Predictions of a model fitted to DFT for known or invented materials

According to ML-DFT (r2SCAN), the (1 0 0) surface plane of TiCr2N3 [I41/amd] has a work function of 3.49 eV.